Estimated by a model fitted to DFT

P63/mmc Ti3Al(0001) on F-43m BAs(111)B by estimated r²SCAN+rVV10 (remark: this method failed a lab check: work of separation) → work of separation (WoS) 3.03 J/m2
titanium disilicide (010) (Cmcm) on a Pd7Se4(100) (P2_12_12) substrate by estimated r²SCAN+rVV10 → work of separation (WoS) 3.3 J/m2
indium(101)/yttrium disilicate (111) stack by estimated r²SCAN+rVV10 (remark: this method failed a lab check: a work of adhesion's change between two substrates) → interfacial cleavage energy 0.51 J/m2
ScNi2(100) (Fd-3m) on a cesium fluoride (100) (Fm-3m) substrate by estimated r²SCAN+rVV10 (remark: this method failed a lab check: work of separation) → work of separation (WoS) 1.04 J/m2
P63/m Nb3Se4(10-10) on F-43m CuBr(110) by estimated r²SCAN+rVV10 (remark: this method failed a lab check: work of separation) → work of separation (WoS) 0.78 J/m2
vanadium diboride (10-11) (P6/mmm) on a NbIr(101) (P4/mmm) substrate by estimated r²SCAN+rVV10 → work of separation (WoS) 4.25 J/m2
barium trisulfide (100) (P-42_1m) on a SrCaGe(001) (Pnma) substrate by estimated r²SCAN+rVV10 → work of separation (WoS) 1.94 J/m2
Immm Ti3B4(001) on Pm-3m YAg(111) by estimated r²SCAN+rVV10 → work of separation (WoS) 2.25 J/m2
I4/mcm Mo5Ge3(110) on P2/c ScTaO4(010) by estimated r²SCAN+rVV10 (remark: this method failed a lab check: work of separation) → work of separation (WoS) 1.18 J/m2
copper aluminum oxide (01-12) (R-3m) on a thallium bromide (100) (Pm-3m) substrate by estimated r²SCAN+rVV10 → work of separation (WoS) 0.42 J/m2
carbon(0001) (P6_3/mmc) on a tantalum diantimonide (001) (C2/m) substrate by estimated r²SCAN+rVV10 → work of separation (WoS) 0.69 J/m2
Ta2AlC(0001) (P6_3/mmc) on a barium titanate (110) (P4mm) substrate by estimated r²SCAN+rVV10 (remark: this method failed a lab check: work of separation) → work of separation (WoS) 2.24 J/m2